{"formula": "Fe2P3O10Cl", "sg": "Pc, monoclinic", "xc": "ML-r2SCAN", "ε(0)": 8.0}
{"formula": "Zn2Si2AsP3", "sg": "C2", "xc": "ML-r2SCAN", "ε(0)": 11.5}